Pt5In (space group Cmmm); ML-r²SCAN; net magnetization 0.000 μB/atom
Ir3Be4Al (space group Im-3m); ML-PBEsol; net magnetization 0.000 μB/atom
Ca3Pd2Au2 (space group Pbcm); ML-PBEsol; net magnetization 0.000 μB/atom
Zn₅TlSe (space group P4/nmm, no. 129); ML-r2SCAN+rVV10; net magnetization 0.000 μB/atom
Pb₁₂Si₁₀AcTcO₃₆ (space group Fmm2, no. 42); ML-r²SCAN; net magnetization 0.038 μB/atom
FrFe₂Cl₇ (space group C2/c, no. 15); ML-r2SCAN+U+rVV10; net magnetization 0.000 μB/atom
BaZnTi₂N₄ (space group P2₁3, no. 198); ML-r²SCAN; net magnetization 0.000 μB/atom
TaHfIn (space group P63/mcm); ML-r²SCAN; net magnetization 0.000 μB/atom